4H-SiC channel with an a-La$_{0.7}$Ga$_{0.3}$O$_{1.5}$ dielectric; ML-r2SCAN with hybrid band edges (remark: a learned potential made the glass; this method failed a lab check); CBO (La$_{0.7}$Ga$_{0.3}$O$_{1.5}$ relative to 4H-SiC): 0.18 eV
GaN channel with an a-Ge$_{0.8}$Ga$_{0.2}$O$_{1.9}$ dielectric; ML-r2SCAN with hybrid band edges (remark: a learned potential made the glass; this method failed a lab check); CBO (Ge$_{0.8}$Ga$_{0.2}$O$_{1.9}$ relative to GaN): 0.88 eV